A fitted model's guesses for possibly hypothetical materials.

Task: estimate the ML-r²SCAN+rVV10 result for AgInTe$_2$(001) [I$\bar{4}$2d] covered by TiB(101) [Pnma] (remark: this method failed a lab check).
Answer: interfacial work of separation 2.55 J m-2